Estimates from a network trained on simulations for known or invented materials (not calculations)

We ran ML-DFT (r2SCAN) on ThYS3I [P4/nmm, #129] and found that its modulus of rigidity is 20.4 GPa.

We ran ML-r2SCAN+rVV10 on amorphous Se66Ti20Ta14 oxide (remark: a learned potential made the glass) and found that its ΔE_form is -1.79 eV per atom.

When the (0001) surface of Nb4AuSe8 [P63/mmc, #194] is calculated with ML-r2SCAN+rVV10, the electron work function is 5.18 eV.

We ran ML-DFT (r2SCAN) on Mo2DyKO8 [R3, #146] (remark: 4f levels left out) and found that its predicted Eg is 4.12 eV.

We ran ML-r2SCAN with HSE06 band edges on a lithium antisite on the beryllium site in AlBe2LiS4 [C2/m, #12] (at the allowed chemical potentials that minimize its formation energy) (remark: further charges may be stable) and found that its E_form (EF at midgap) is 0.01 eV.

We ran ML-DFT (r2SCAN) on SmSiIrO5 [Amm2, #38] and found that its bulk modulus K is 169 GPa.

When crystalline Sr3ScN4/a-HfSiO4 is calculated with ML-DFT (r2SCAN) (remark: a learned potential made the glass), the rigid work of separation is 2.39 J/m^2.

We ran ML-r2SCAN+rVV10 on U2ScKO4Cl8 [C2, #5] and found that its enthalpy of formation is -2.59 eV per atom.

We ran ML-r2SCAN+rVV10 with HSE06 band edges on the NaF (110)/CuZn (110) interface and found that its barrier height ΦBn is 3.37 eV.

We ran ML-DFT (r2SCAN) on crystalline HfNb/a-Al2O3, interfacial oxygen 4.5 nm⁻² (remark: a learned potential made the glass; this method failed a lab check) and found that its effective work function (EWF) is 3.69 eV.

We ran ML-DFT (r2SCAN) on the (3-1-21) surface of Ti7K8LaF48 [R-3, #148] and found that its surface energy is 0.21 J/m^2.

We ran ML-r2SCAN+rVV10 with HSE06 band edges on BaO2 (001)/Si2CN4 (100) and found that its VBO (BaO2 relative to Si2CN4) is 0.32 eV.

When SiGe (110) with an YNi3 overlayer is calculated with ML-r2SCAN with HSE06 band edges (remark: this method failed a lab check), the barrier height ΦBn is 0.58 eV.

We ran ML-DFT (r2SCAN) on Ta12Y4O35S [Cm, #8] and found that its modulus of rigidity is 84 GPa.

We ran an ML model of a learned potential on amorphous Ge36Te27Se24Si13 and found that its mass density is 4.57 g/cm³.

We ran ML-hybrid DFT (HSE06) on Pd3CuO8 [C2/m, #12] and found that its predicted Eg is 0.05 eV.

We ran ML-DFT (r2SCAN) on Na3Bi(BO3)2 [P21/c] (remark: without LO-TO splitting) and found that its highest phonon wavenumber at q = 0 (without LO–TO splitting) is 1358 cm-1.

We ran ML-DFT (r2SCAN) on c-BN (110) with a Nb3Ir overlayer and found that its interfacial energy is 3.83 J/m^2.

We ran ML-DFT (r2SCAN) on YTi7Mo3N13 [P-43m] and found that its modulus of rigidity is 141 GPa.

When Cu(111) on PbF2(111) (fluorite structure) is calculated with ML-r2SCAN+rVV10 (remark: this method failed a lab check), the ideal work of separation (W_sep) is 0.65 J/m^2.

We ran ML-r2SCAN+U on Co2GeO4 [Pnma] (at 300 K) and found that its lattice thermal conductivity κl in the absence of isotopic disorder is 6.9 W m-1 K-1.

When Au15Pd2Nd2 [R-3m, #166] is calculated with ML-DFT (r2SCAN), the intrinsic resistivity at 300 K is 23.1 uOhm cm.

When MnCa5Br12 [C2/m, #12] is calculated with ML-r2SCAN+U+rVV10, the me* is 2.8 m0.

We ran ML-DFT (r2SCAN) on Mg8GaNi2 [Immm] and found that its modulus of rigidity is 30.0 GPa.

When monolayer GeS supported on Pd (111) is calculated with ML-r2SCAN+rVV10, the unrelaxed W_sep is 2.32 J/m^2.

We ran ML-r2SCAN+rVV10 on SrBa3Ge2As4 [Amm2, #38] and found that its modulus of rigidity is 22.9 GPa.

When BeSn2As2 [R-3m] is calculated with ML-DFT (r2SCAN), the modulus of rigidity is 28.3 GPa.

We ran ML-r2SCAN with HSE06's shift on amorphous Sb42Se32As26 (remark: a learned potential made the glass; this method failed a lab check) and found that its predicted Tauc gap is 0.62 eV.

We ran ML-DFT (r2SCAN) on WRuCrAl [P-1, #2] and found that its enthalpy of formation is -0.19 eV per atom.

When amorphous Ge35Te23Si18As12Se12 is calculated with ML-r2SCAN+D3 (remark: a learned potential made the glass), the predicted bandgap energy with band tails omitted is 1.20 eV.

When PaInTl2F8 [I-4m2, #119] is calculated with ML-DFT (r2SCAN), the me* is 32 m0.

We ran ML-r2SCAN+rVV10 with HSE06 band edges on P63/mmc Ti(0001) on P3221 SiO2(10-10) (remark: this method failed a lab check) and found that its barrier height ΦBn is 2.48 eV.